Estimates, from a fitted model

For each compound: ML-estimated Debye temperature θ_D [K]; ML-estimated Youngs modulus [GPa]; ML-estimated linear coefficient of thermal expansion [×10⁻⁶ K⁻¹]; ML-estimated average volume per atom [Å³]; ML-estimated heat conductivity [W/(cm K)]
LaBa0.6Sr0.4NiO4 is 365 151 13 13.65 0.034
EuAlGe2 (Fm-3m) is 250 78 15 22.2 0.08
NaLa4NiO8 is 381 152 14 13.78 0.016
Ba0.588Ca0.392Fe4Sb12.08 is 292 123 14 22.9 0.017
Y3Si6V20 is 455 186 9 15.16 0.09
Zr3MgSi is 359 151 9 20.6 0.14
As0.24Mg0.76Te2 is 197 41.9 18 30.1 0.009
In0.8Ga0.2Sb4S8 is 214 38.6 17 24.4 0.009